trigonal sodium chromium chloride Na3CrCl6 (P-31c) was studied in ML-r2SCAN+U, where its electron effective mass equals 14.9 electron masses.
Within ML-r2SCAN+U, monoclinic CaO13Sn3Zn3 (P21/m) is found to have an electron effective mass of 1.89 electron masses.
Within ML-r2SCAN+U+rVV10, monoclinic potassium cadmium manganese chloride KCdMnCl5 (C2/c) is found to have an electron effective mass of 0.52 electron masses.
Within ML-r2SCAN+rVV10, MgHfS3 (R-3) is found to have an electron effective mass of 1.00 electron masses.
monoclinic LaNb2O6S6Sr4Y (C2/c) was studied in ML-r2SCAN+U, where its electron effective mass equals 2.12 electron masses.
Within ML-r2SCAN+rVV10, triclinic Br4Cl2Rb2Ti (P1) is found to have an electron effective mass of 3.5 electron masses.
Within ML-r2SCAN+rVV10, monoclinic C10H10N2O2S (Cc) is found to have an electron effective mass of 6.3 electron masses.
Within ML-r2SCAN+rVV10, K2CeGeSe4 (P2/m) is found to have an electron effective mass of 28 electron masses.
monoclinic Ag3InO8P2 (C2/m) was studied in ML-DFT (r2SCAN), where its electron effective mass equals 0.45 electron masses.
Na2SiN2 (Ibam) was studied in ML-DFT (r2SCAN), where its electron effective mass equals 0.38 electron masses.
monoclinic AgAsBa3Ce3MoS10 (C2) was studied in ML-r2SCAN+rVV10, where its electron effective mass equals 15.0 electron masses.
Within ML-DFT (r2SCAN), rhombohedral Ba2CoHO3 (R3m) is found to have an electron effective mass of 7.6 electron masses.
hexagonal Li3O3Sb (P-6m2) was studied in ML-r2SCAN+rVV10, where its electron effective mass equals 0.96 electron masses.
orthorhombic barium niobium oxide Ba2Nb2O7 (Cmc21) was studied in ML-DFT (r2SCAN), where its electron effective mass equals 1.44 electron masses.
Within ML-r2SCAN+rVV10, cubic Mg27S4Te23 (F-43m) is found to have an electron effective mass of 0.256 electron masses.
triclinic C26H26Br2O2As2 (P-1) was studied in ML-r2SCAN+rVV10, where its electron effective mass equals 4.5 electron masses.
Within ML-r2SCAN+rVV10, FrAgMgS2 (Cmme) is found to have an electron effective mass of 0.41 electron masses.
Within ML-DFT (r2SCAN), triclinic rubidium barium plutonium oxide Rb2BaPu2O7 (P-1) is found to have an electron effective mass of 6.7 electron masses.
rhombohedral lutetium iron oxide Lu3FeO6 (R-3) was studied in ML-DFT (r2SCAN), where its electron effective mass equals 24.1 electron masses.
Within ML-DFT (r2SCAN), triclinic CsF12MgRbRh2Zn (P1) is found to have an electron effective mass of 7.8 electron masses.
Ca2Hf2Al3InO12 (R3) was studied in ML-DFT (r2SCAN), where its electron effective mass equals 0.50 electron masses.
Mn3NF3 (Pm-3m) was studied in ML-DFT (r2SCAN), where its electron effective mass equals 0.44 electron masses.
tetragonal Lu3N11Si6 (P4bm) was studied in ML-DFT (r2SCAN), where its electron effective mass equals 1.55 electron masses.
triclinic rhodium bismuth fluoride RhBi2F6 (P-1) was studied in ML-r2SCAN+U, where its electron effective mass equals 2.36 electron masses.
Within ML-r2SCAN+rVV10, SnH3C3O (P21/c) is found to have an electron effective mass of 1.47 electron masses.
monoclinic Ag3KS8Sn2Sr2 (C2/c) was studied in ML-r2SCAN+rVV10, where its electron effective mass equals 0.33 electron masses.
orthorhombic strontium magnesium manganese selenide SrMgMnSe3 (Cmcm) was studied in ML-DFT (r2SCAN), where its electron effective mass equals 0.77 electron masses.
trigonal NaO6SbTe (P-31c) was studied in ML-DFT (r2SCAN), where its electron effective mass equals 0.46 electron masses.
Ca10SnTe12Pb (C2/m) was studied in ML-r2SCAN+rVV10, where its electron effective mass equals 0.46 electron masses.
tetragonal F5K2N12Si3Y9 (I4/mcm) was studied in ML-DFT (r2SCAN), where its electron effective mass equals 0.94 electron masses.
triclinic bismuth magnesium oxide Bi4MgO8 (P1) was studied in ML-DFT (r2SCAN), where its electron effective mass equals 1.06 electron masses.
trigonal potassium indium chloride KInCl3 (P-3) was studied in ML-r2SCAN+rVV10, where its electron effective mass equals 1.05 electron masses.